# ML estimates for real and hypothetical materials

When GaAlS3 [R3m] is calculated with ML-r2SCAN+rVV10, the bulk modulus −V(∂P/∂V) is 42 GPa.
When Lu2Fe3B6 [Cmmm] is calculated with ML-r²SCAN, the bulk modulus −V(∂P/∂V) is 186 GPa.
We ran ML-r²SCAN on La11Al2Ge8 [P-31m] and found that its bulk modulus −V(∂P/∂V) is 56 GPa.
When Sc2CuSn3 [P-1] is calculated with ML-r²SCAN, the bulk modulus −V(∂P/∂V) is 73 GPa.
When SrUCu6Ir4Ru4 [P4/mmm] is calculated with ML-r²SCAN, the bulk modulus −V(∂P/∂V) is 170 GPa.
We ran ML-r2SCAN+rVV10 on WTe5 [Cmcm] and found that its bulk modulus −V(∂P/∂V) is 25 GPa.
When Ba2Mg3Au2 [C2/m] is calculated with ML-r²SCAN, the bulk modulus −V(∂P/∂V) is 34 GPa.
When SiAsB4 [P6/mmm] is calculated with ML-r²SCAN, the bulk modulus −V(∂P/∂V) is 158 GPa.
We ran ML-r²SCAN on Pt4PdZn2Al [R-3m] and found that its bulk modulus −V(∂P/∂V) is 202 GPa.
We ran ML-r²SCAN on Sr3Mg4 [I4/mmm] and found that its bulk modulus −V(∂P/∂V) is 21 GPa.
When Fe4Co2Ag3F18 [I41/amd] is calculated with ML-r2SCAN+U, the bulk modulus −V(∂P/∂V) is 95 GPa.
We ran ML-r²SCAN on Sc2MnNi3Ru6Pt [Cmmm] and found that its bulk modulus −V(∂P/∂V) is 207 GPa.